Task: estimate the ML-HSE06 hybrid DFT result for substitutional Cu on the Zn site in ZnCN2 [I-42d] (remark: further charges may be stable).
Answer: (0/−) level relative to the valence band maximum 2.24 eV

Q: What does ML-HSE06 + spin-orbit coupling give for the gallium arsenide/AlGaAs (Al fraction 0.375) heterojunction on a (001) AlAs0.9375Sb0.0625 substrate (remark: this method failed a lab check)?
A: The conduction band offset (second layer relative to the first layer) is 0.30 eV.

Q: What does ML-r2SCAN with HSE06's shift give for amorphous In0.05Te0.35Se0.6 (remark: a learned potential made the glass; this method failed a lab check)?
A: The predicted optical band gap Eg from the Tauc plot is 0.80 eV.

Q: What does ML-r2SCAN meta-GGA give for NbWBe2 [R-3m]?
A: The predicted energy band gap is 0.00 eV.

Task: estimate the ML-r2SCAN meta-GGA result for the (100) surface of Zr6CuNi2 [Fmmm].
Answer: WF 3.73 eV

Task: estimate the ML-r2SCAN meta-GGA result for the (30-31) Zr4CuB7 surface [P6/mmm].
Answer: WF 3.85 eV

Task: estimate the ML-r2SCAN meta-GGA result for Sr4LaMg7Al8Zn7Au [R-3m].
Answer: ωp 3.32 eV

Q: What does ML-r2SCAN+U+rVV10 give for TaO(PO4) [Fmmm]?
A: The G-modulus is 74 GPa.

Task: estimate the ML-r2SCAN+rVV10 result for KZnBr3 [C2/m].
Answer: effective hole mass 2.24 mₑ

Task: estimate the ML-r2SCAN+rVV10 result for GeTeS [P3m1].
Answer: predicted energy band gap 0.00 eV

Q: What does ML-HSE06 + spin-orbit coupling give for the Si0.25Ge0.71875Sn0.03125/SiGe (Ge fraction 0.75) heterojunction on a (001) Si0.5Ge0.5 substrate (remark: this method failed a lab check)?
A: The valence band offset (first layer relative to the second layer) is 0.08 eV.

Q: What does ML-r2SCAN meta-GGA give for Hf3ZrN [Cmcm]?
A: The electron-phonon resistivity at 300 K is 56 uOhm cm.